Estimated by a model fitted to DFT

formula  theory  remark  work of separation W_sep [J m⁻²]
W₅Si₃(101) on NdCd(111)  ML-r2SCAN+rVV10  -  3.2
Fe₂B(101) on GaGeTe(0001)  ML-r2SCAN+rVV10  this method failed a lab check: work of separation  0.5
Ti₂N(110) on Ti(10-11)  ML-r2SCAN+rVV10  -  4.4
Rh(001) on top of Zr-terminated 211 MAX-type Zr₂SnC(0001)  ML-r2SCAN+rVV10  this method has passed no lab check, and failed one on pairs that react  5.6
Fm-3m RbF(100) on P63/mmc InGaO3(0001)  ML-r2SCAN+rVV10  -  0.5
CsPbF₃(100) on TiO₂(100) [P4₂/mnm]  ML-r2SCAN+rVV10  -  0.5
K₂PtCl₄(001) on BeS(100)  ML-r2SCAN+rVV10  -  0.6
CrO₂(110) on BaAu₂P₄(001)  ML-r2SCAN+rVV10  this method failed a lab check: work of separation  1.3
R-3c LaCuO3(01-12) on Cmcm SnSe(010)  ML-r2SCAN+rVV10  this method failed a lab check: work of separation  1.7
Sb(0001) on ZrH₂(112)  ML-r2SCAN+rVV10  -  1.2
Rh(001) on top of fluorite-type NiSi₂(110)  ML-r2SCAN+rVV10  this method has passed no lab check, and failed one on pairs that react  4.7
Ni₃C(11-23) on ZrSiS(001)  ML-r2SCAN+rVV10  -  1.9
AuZn(100) on Co₂FeAl(110)  ML-r2SCAN+rVV10  -  3.1
tetragonal PbTiO₃(100) on BiCuS₂(001)  ML-r2SCAN+rVV10  -  0.6
HfTe₃(001) on CoF₂(100)  ML-r2SCAN+rVV10  this method failed a lab check: work of separation  0.3
Zn(0001) on top of lithium niobate-type LiTaO₃(10−10)  ML-r2SCAN+rVV10  this method failed a lab check: a work of adhesion's change between two substrates  0.5
Er(10-11) on Na₂HgO₂(001)  ML-r2SCAN+rVV10  this method failed a lab check: work of separation  2.9
ZrMo₂(100) on Mg(10-10)  ML-r2SCAN+rVV10  -  2.8
C2/m CuAl(11-2) on Fm-3m RbI(100)  ML-r2SCAN+rVV10  this method failed a lab check: work of separation  0.4
V₃Sb(100) on TiSb₂(110)  ML-r2SCAN+rVV10  -  2.4
Y₅Ge₃(10-10) on TiSb₂(101)  ML-r2SCAN+rVV10  -  2.5
P21/m TaSe3(001) on P63/mmc Tc(10-11)  ML-r2SCAN+rVV10  -  2.7
ScGe₂(010) on Gd₃NbO₇(010)  ML-r2SCAN+rVV10  this method failed a lab check: work of separation  1.1
TaN(10-10) [P-6m2] on HfTe₃(001)  ML-r2SCAN+rVV10  -  0.5